Neural-network predictions for real and hypothetical materials (not calculations):

Compound; Theory; Remark; Static relative permittivity
a-In-Zn-Sn-O (cation ratio In:Zn:Sn = 37:35:28); ML-r2SCAN; a learned potential made the glass; 15
amorphous Mg36Ti34Hf30 oxide; ML-r2SCAN; a learned potential made the glass; 19
a-Si-Mg-O-N (cation ratio Si:Mg = 84:16, N/(N+O) = 0.61); ML-r2SCAN; a learned potential made the glass; 8
a-SrHfOx (Sr:Hf = 70:30); ML-r2SCAN; a learned potential made the glass; 14
amorphous Al68Mg22B10 oxynitride with 9% N; ML-r2SCAN; a learned potential made the glass; 8
a-Al-B-O-N (cation ratio Al:B = 86:14, N/(N+O) = 0.52); ML-r2SCAN; a learned potential made the glass; 9
amorphous B55La23Al22 oxide; ML-r2SCAN; a learned potential made the glass; 10
a-Ge–Sb–Te (18 at.% Ge, 57 at.% Sb and 25 at.% Te); ML-r2SCAN; a learned potential made the glass; 41
a-ZnGeWOx (Zn:Ge:W = 51:32:17); ML-r2SCAN; a learned potential made the glass; 11
a-Ta-Hf-O-N (cation ratio Ta:Hf = 94:6, N/(N+O) = 0.52); ML-r2SCAN; a learned potential made the glass; 26
a-AlHfZrOx (Al:Hf:Zr = 40:39:21); ML-r2SCAN; a learned potential made the glass; 16
a-GaWSnSiOx (Ga:W:Sn:Si = 31:31:20:18); ML-r2SCAN; a learned potential made the glass; 9
a-ZnGeMgOx (Zn:Ge:Mg = 51:32:17); ML-r2SCAN; a learned potential made the glass; 11
a-Si-Al-B-O-N (cation ratio Si:Al:B = 73:19:8, N/(N+O) = 0.42); ML-r2SCAN; a learned potential made the glass; 6.3
a-ZnTaOx (Zn:Ta = 60:40); ML-r2SCAN; a learned potential made the glass; 17
amorphous Ge40In8S52; ML-r2SCAN; a learned potential made the glass; 20
a-SiMgAlOx (Si:Mg:Al = 74:18:8); ML-r2SCAN; a learned potential made the glass; 5.0
amorphous Sb22Ge11S61Se6; ML-r2SCAN; a learned potential made the glass; 13
a-Ge–Sb–Te (8 at.% Ge, 73 at.% Sb and 19 at.% Te); ML-r2SCAN; a learned potential made the glass; 42
amorphous Si77Fe23 oxide; ML-r2SCAN; a learned potential made the glass; 4.8
a-ZnHfSnOx (Zn:Hf:Sn = 72:21:7); ML-r2SCAN; a learned potential made the glass; 15
a-P-Si-O-N (cation ratio P:Si = 75:25, N/(N+O) = 0.5); ML-r2SCAN; a learned potential made the glass; 6.4
amorphous silicon zirconium hafnium oxide (Si0.57Zr0.24Hf0.19O2); ML-r2SCAN; a learned potential made the glass; 9
a-Sn-In-Zn-O (cation ratio Sn:In:Zn = 75:14:11); ML-r2SCAN; a learned potential made the glass; 15